Surrogate-model predictions

| Crystal | Symmetry | System | Theory | Neutral-state association energy [eV] |
|---|---|---|---|---|
| monoclinic HfO2 | P21/c | La at a site normally held by Hf next to Fe at a site normally held by Hf | ML-estimated HSE06 | 0.86 |